Machine-learned estimates follow: all values approximate what the named method would give, and none is a calculation or measurement. Some random noise has been added.

If ML-r2SCAN is used for Sn occupying one Si site at the interface of K (bcc) on SiGe(110) (remark: an idealized interface), the resulting interfacial segregation energy (energy at the preferred interface site, taking the semiconductor interior as zero) is -0.5 eV.
The predicted segregation energy (minimum dopant energy over interface sites minus its energy within the semiconductor) for the Pt_i defect at the interface between WSi2 and Ge(110) (remark: an idealized interface), using ML-r2SCAN, is -2.82 eV.
Within ML-r2SCAN, the segregation energy for P at a site normally held by Ge at the Ge(110) face beneath a layer of Os (hcp) (remark: an idealized interface) comes to -1.4 eV.
In this work, the best-site segregation energy (interface minus semiconductor interior) for the H interstitial placed at the Sn-on-Si(111) interface (remark: an idealized interface) at the ML-r2SCAN level is -0.97 eV.
This section concerns an extra Zn atom between lattice sites in the interfacial region of Y2Au (relaxed from COD 2018284)/Si(001) (remark: an idealized interface), whose interface segregation energy in ML-r2SCAN is about -2.8 eV.
Turning to a single P atom replacing Si located at the Si(111)/PtGe boundary (remark: an idealized interface), the ML-r2SCAN solute segregation energy (energy with the dopant at its preferred interface site less that with it in the semiconductor) amounts to -0.5 eV.
What does ML-r2SCAN give for the segregation energy (energy change on moving the dopant from inside the semiconductor to its most stable interface site) of a single Sc interstitial sitting between the RhSi film and the Ge(110) surface (remark: an idealized interface)? -2.7 eV.
The best-site segregation energy that ML-r2SCAN assigns to an interface between V3Ge and Si(111) containing Be on a host lattice site (remark: an idealized interface) is -2.52 eV.
The ML-r2SCAN functional places the interfacial segregation energy (energy at the preferred interface site, taking the semiconductor interior as zero) for substitutional Al on the Si site at the Si(001) face beneath a layer of ScNiSi (remark: an idealized interface) at -1.6 eV.
As for the Zr_i defect in the interfacial region of Bi/Si(001) (remark: an idealized interface), the interfacial segregation energy with ML-r2SCAN comes out at about -1.1 eV.
